Estimated by a model fitted to DFT

beta-Ga2O3 in C2/m, nearest-neighbor pair of a chromium interstitial and substitutional zinc on the gallium sublattice by estimated HSE06 (remark: shallow levels aren't counted) -> energy of the +1/0 transition above the valence band top 3.33 eV
rutile SnO2, Ag on Sn's site next to interstitial C by ML-HSE06 (remark: shallow levels aren't counted) -> +2/+1 level relative to the VBM 1.37 eV
molybdenite (MoS2) in P63/mmc, single Mg atom replacing Mo as a nearest neighbour of the O_i defect by ML-predicted HSE06 (remark: shallow levels aren't counted) -> 0/-1 level relative to the VBM 0.54 eV
silicon, platinum on the silicon site paired with an iron interstitial by surrogate HSE06 (remark: shallow levels aren't counted) -> 0/-1 level, VBM-referenced 0.93 eV
HfSiO4 in I41/amd, Te substituting for O as a nearest neighbour of La occupying one Hf site by ML-predicted HSE06 (remark: shallow levels aren't counted) -> transition level above valence band (+5/+4) 0.18 eV
wurtzite GaN in P63mc, nearest-neighbour configuration of the Ga interstitial and interstitial F by ML-predicted HSE06 (remark: shallow levels aren't counted) -> (+2/0) level measured from the valence band maximum 2.57 eV
monoclinic HfO2, Hf_i-O_i complex by surrogate HSE06 (remark: shallow levels aren't counted) -> -1/-2 ionization level above the VBM 5.31 eV
zinc-blende SiC, nearest-neighbor pair of Ge substituting for Si and substitutional Au on the Si sublattice by ML-predicted HSE06 (remark: shallow levels aren't counted) -> location of ε(0/-1) above the valence band edge 0.8 eV
alpha-quartz SiO2 in P3221, Ge replacing a Si atom next to an extra, interstitial Be atom by ML-estimated HSE06 (remark: shallow levels aren't counted) -> ε(+1/0) − E_V 4.68 eV
bixbyite Y2O3, Hf on the Y site paired with Li replacing an Y atom by estimated HSE06 (remark: shallow levels aren't counted) -> transition level above valence band (+1/0) 0.98 eV
wurtzite ZnO, Mg_Zn-Nb_Zn pair by ML-HSE06 (remark: shallow levels aren't counted) -> position of the +3/+2 level above the VBM 1.51 eV
wurtzite AlN in P63mc, As in place of one N atom paired with Ti at an Al site by ML-predicted HSE06 (remark: shallow levels aren't counted) -> +1/0 charge-state transition energy above the VBM 3.54 eV
SiGe, ordered as zinc blende (the real alloy is random), complex of O at a Si site and a Co atom at an interstitial site by surrogate HSE06 (remark: shallow levels aren't counted) -> transition level above valence band (+1/0) 0.54 eV
crystalline InGaZnO4, with Ga and Zn ordered in rows, one Sn atom in place of a host Zn atom directly beside Ti substituting for Zn by ML-predicted HSE06 (remark: shallow levels aren't counted) -> (+4/+2) level measured from the valence band maximum 2.53 eV
sphalerite ZnTe, complex of C replacing a Te atom and a C atom at an interstitial site by estimated HSE06 (remark: shallow levels aren't counted) -> transition level above valence band (0/-2) 1.3 eV
zinc-blende ZnSe, C on Se's site next to interstitial H by ML-predicted HSE06 (remark: shallow levels aren't counted) -> 0/-1 thermodynamic level (from VBM) 0.44 eV
β-Si3N4, B_Si-Sc_Si pair by surrogate HSE06 (remark: shallow levels aren't counted) -> +1/0 level relative to the VBM 0.07 eV
orthorhombic Si2N2O, Ag on Si's site next to Cu on Si's site by surrogate HSE06 (remark: shallow levels aren't counted) -> transition level for -2/-3 relative to the VBM 3.26 eV
In0.5Ga0.5As, with In and Ga in alternate (001) planes (the real alloy is mostly random), C_In-Na_i complex by ML-predicted HSE06 (remark: shallow levels aren't counted) -> thermodynamic charge transition level (+2/0) from the valence band 0.46 eV
zinc-blende GaAs in F-43m, Na_Ga substitutional defect as a nearest neighbour of the Mg_Ga substitutional defect by surrogate HSE06 (remark: shallow levels aren't counted) -> ε(0/-1) − E_V 0.15 eV
monoclinic ZrO2 in P21/c, single Ta atom replacing Zr adjacent to one Li atom in an interstitial position by estimated HSE06 (remark: shallow levels aren't counted) -> transition level above valence band (+2/+1) 4.33 eV
theta-Al2O3, nearest-neighbour pair of substitutional Ti on the Al site and the Nb-on-Al substitution by ML-HSE06 (remark: shallow levels aren't counted) -> ε(+1/0) above the valence band maximum 4.3 eV
BN in F-43m, nearest-neighbor pair of a Sr_B substitution and Mg on the B site by ML-HSE06 (remark: shallow levels aren't counted) -> energy of the 0/-1 transition above the valence band top 1.88 eV
rhombohedral LaAlO3 in R-3c, nearest-neighbor pair of substitutional Sn on the La sublattice and substitutional O on the La sublattice by surrogate HSE06 (remark: shallow levels aren't counted) -> location of ε(+3/+2) above the valence band edge 0.79 eV